According to ML-DFT-r2SCAN, Na6Li3As2IrO12 (P2/m) has a mean electron effective mass of 15.1 electron masses.
At the ML-r2SCAN+rVV10 level, BAsO3 (P-1) shows a mean electron effective mass of 1.60 electron masses.
At the ML-DFT-r2SCAN level, C17H19MnO2 (P-1) shows a mean electron effective mass of 11.8 electron masses.
At the ML-DFT-r2SCAN level, Ba2Sc2(B2O5)(BO3)2 (P-1) shows a mean electron effective mass of 4.3 electron masses.
According to ML-r2SCAN+rVV10, ZrSeTeBr2 (P-1) has a mean electron effective mass of 1.47 electron masses.
At the ML-r2SCAN+rVV10 level, La4Sn2ClF3 (R3) shows a mean electron effective mass of 0.59 electron masses.
According to ML-r2SCAN+rVV10, K3AgPa2S6 (C2/m) has a mean electron effective mass of 17.6 electron masses.
At the ML-DFT-r2SCAN level, Ge6O (R-3m) shows a mean electron effective mass of 0.151 electron masses.